Machine-learning estimates, not calculations

Q: What does estimated r2SCAN+rVV10 give for PtGe2(110) on CuAlTe2(110) (remark: this method failed a lab check: work of separation)?
A: The W_sep is 0.65 J/m2.

Q: What does estimated r2SCAN+rVV10 give for Ti5Al2C3(0001) on BAsO4(100) (remark: this method failed a lab check: work of separation)?
A: The W_sep is 4.04 J/m2.